Compound  Space group  Functional  Shear modulus of elasticity [GPa]
Sr3V2Sb3O5  Pnma, no. 62  ML-r²SCAN  32.0
CuNi2Ir4Rh  I-4m2, no. 119  ML-r²SCAN  138
CaBi2O4  C2/m, no. 12  ML-r²SCAN  22.7
RbCuUS3  Cmcm, no. 63  ML-r2SCAN+rVV10  23.6
Rh5IrAl6  Cmmm, no. 65  ML-r²SCAN  116
Ho5AsTe5  C2/m  ML-r2SCAN+rVV10  37.7
Ti3PdIn2  P4/mmm  ML-r²SCAN  60
K2Pt2In  C2/c, no. 15  ML-r2SCAN+rVV10  20.4